Output of a DFT surrogate for materials that may not exist (not first-principles results).

We ran ML-HSE06+SOC on the In$_{0.75}$Al$_{0.25}$As–In$_{0.75}$Al$_{0.25}$As$_{0.625}$P$_{0.375}$ heterointerface on GaAs$_{0.5}$Sb$_{0.5}$(001) (remark: this method failed a lab check) and found that its valence-band offset (first layer minus the second layer) is 0.20 eV. We ran ML-HSE06+SOC on GaSb/Zn0.0625Mg0.9375Se on InP(001) (remark: this method failed a lab check) and found that its valence-band offset (first layer minus the second layer) is 2.54 eV. We ran ML-HSE06+SOC on AlAs0.8125P0.1875/In0.0625Ga0.9375P on GaAs(001) (remark: this method failed a lab check) and found that its valence-band offset (first layer minus the second layer) is -0.34 eV. We ran ML-HSE06+SOC on the Al$_{0.5625}$Ga$_{0.4375}$As$_{0.4375}$P$_{0.5625}$–zinc sulfide heterointerface on In$_{0.375}$Al$_{0.625}$As(001) (remark: this method failed a lab check) and found that its valence-band offset (first layer minus the second layer) is 0.83 eV. We ran ML-HSE06+SOC on the InAs$_{0.625}$P$_{0.375}$–In$_{0.625}$Al$_{0.375}$P heterointerface on In$_{0.125}$Al$_{0.875}$As(001) (remark: this method failed a lab check) and found that its valence-band offset (first layer minus the second layer) is 0.73 eV. When the GaP$_{0.25}$Sb$_{0.75}$–In$_{0.875}$Ga$_{0.125}$As$_{0.5625}$P$_{0.4375}$ heterointerface on In$_{0.5}$Al$_{0.5}$As(001) is calculated with ML-HSE06+SOC (remark: this method failed a lab check), the valence-band offset (first layer minus the second layer) is 0.66 eV. When the In$_{0.1875}$Al$_{0.8125}$P$_{0.4375}$Sb$_{0.5625}$–Hg$_{0.0625}$Zn$_{0.9375}$Te heterointerface on Hg$_{0.0625}$Zn$_{0.9375}$Te(001) is calculated with ML-HSE06+SOC (remark: this method failed a lab check), the valence-band offset (first layer minus the second layer) is 0.12 eV. When the Hg$_{0.625}$Zn$_{0.375}$S$_{0.8125}$Te$_{0.1875}$–Si$_{0.96875}$Sn$_{0.03125}$ heterointerface on Ge(110) is calculated with ML-HSE06+SOC (remark: this method failed a lab check), the valence-band offset (first layer minus the second layer) is -0.33 eV. We ran ML-HSE06+SOC on In0.25Al0.3125Ga0.4375As0.6875Sb0.3125/MgS0.3125Se0.4375Te0.25 on GaAs(110) (remark: this method failed a lab check) and found that its valence-band offset (first layer minus the second layer) is 1.58 eV. We ran ML-HSE06+SOC on the Si$_{0.9375}$Ge$_{0.0625}$–Si$_{0.59375}$Ge$_{0.40625}$ heterointerface on Ge(001) (remark: this method failed a lab check) and found that its valence-band offset (first layer minus the second layer) is -0.16 eV. When In0.125Al0.5625Ga0.3125As/In0.5Al0.5As on InP(110) is calculated with ML-HSE06+SOC (remark: this method failed a lab check), the valence-band offset (first layer minus the second layer) is 0.09 eV. We ran ML-HSE06+SOC on the gallium arsenide–Zn$_{0.625}$Cd$_{0.375}$Se heterointerface on MgS$_{0.125}$Se$_{0.875}$(001) (remark: this method failed a lab check) and found that its valence-band offset (first layer minus the second layer) is 0.96 eV. We ran ML-HSE06+SOC on the GaAs$_{0.875}$Sb$_{0.125}$–tin heterointerface on GaAs(001) (remark: this method failed a lab check) and found that its valence-band offset (first layer minus the second layer) is -0.46 eV. When In0.5Al0.375Ga0.125As/In0.6875Al0.3125As on InP(001) is calculated with ML-HSE06+SOC (remark: this method failed a lab check), the valence-band offset (first layer minus the second layer) is -0.09 eV. When the In$_{0.4375}$Ga$_{0.5625}$P–In$_{0.6875}$Ga$_{0.3125}$P heterointerface on InP(110) is calculated with ML-HSE06+SOC (remark: this method failed a lab check), the valence-band offset (first layer minus the second layer) is 0.08 eV. When the gallium antimonide–In$_{0.75}$Ga$_{0.25}$Sb heterointerface on GaSb(001) is calculated with ML-HSE06+SOC (remark: this method failed a lab check), the valence-band offset (first layer minus the second layer) is -0.23 eV. When the In$_{0.125}$Al$_{0.875}$As$_{0.9375}$Sb$_{0.0625}$–In$_{0.3125}$Al$_{0.6875}$As$_{0.9375}$Sb$_{0.0625}$ heterointerface on InP(001) is calculated with ML-HSE06+SOC (remark: this method failed a lab check), the valence-band offset (first layer minus the second layer) is -0.05 eV. We ran ML-HSE06+SOC on ZnS0.125Te0.875/In0.6875Ga0.3125As0.5P0.5 on ZnTe(001) (remark: this method failed a lab check) and found that its valence-band offset (first layer minus the second layer) is -0.07 eV. When the zinc sulfide–indium phosphide heterointerface on GaSb(001) is calculated with ML-HSE06+SOC (remark: this method failed a lab check), the valence-band offset (first layer minus the second layer) is -0.49 eV. When the In$_{0.625}$Al$_{0.375}$As$_{0.375}$P$_{0.625}$–CdS$_{0.4375}$Se$_{0.1875}$Te$_{0.375}$ heterointerface on GaSb(110) is calculated with ML-HSE06+SOC (remark: this method failed a lab check), the valence-band offset (first layer minus the second layer) is 0.30 eV. We ran ML-HSE06+SOC on the Al$_{0.125}$Ga$_{0.875}$As–aluminum arsenide heterointerface on GaAs(110) (remark: this method failed a lab check) and found that its valence-band offset (first layer minus the second layer) is 0.51 eV. When the In$_{0.9375}$Ga$_{0.0625}$P$_{0.5}$Sb$_{0.5}$–In$_{0.3125}$Al$_{0.6875}$As$_{0.8125}$Sb$_{0.1875}$ heterointerface on InP(001) is calculated with ML-HSE06+SOC (remark: this method failed a lab check), the valence-band offset (first layer minus the second layer) is 0.59 eV. We ran ML-HSE06+SOC on the In$_{0.5}$Al$_{0.5}$P–Al$_{0.25}$Ga$_{0.75}$As$_{0.625}$Sb$_{0.375}$ heterointerface on GaAs(001) (remark: this method failed a lab check) and found that its valence-band offset (first layer minus the second layer) is -1.21 eV. When the indium arsenide–In$_{0.5}$Al$_{0.4375}$Ga$_{0.0625}$As$_{0.4375}$Sb$_{0.5625}$ heterointerface on InAs(001) is calculated with ML-HSE06+SOC (remark: this method failed a lab check), the valence-band offset (first layer minus the second layer) is -0.24 eV.